compound & functional & remark & work per unit area to separate the interface without relaxation [J/m^2] \\
\hline
CdSr deposited on amorphous HfSiO4 & ML-r2SCAN meta-GGA & a learned potential made the glass & 2.0 \\
Ni3Be on amorphous Al2O3 with 4.5 O/nm² between them & ML-r2SCAN meta-GGA & a learned potential made the glass & 2.7 \\